Output of a DFT surrogate (not calculations):

When FeGe in contact with InGaP$_2$(001) is calculated with ML-r²SCAN with HSE06 band edges (remark: this method failed a lab check), the Schottky barrier Φ$_n$ is 0.82 eV. When ReO$_3$ in contact with AlGaN$_2$(0001) is calculated with ML-r²SCAN with HSE06 band edges (remark: this method failed a lab check), the Schottky barrier Φ$_n$ is 1.16 eV.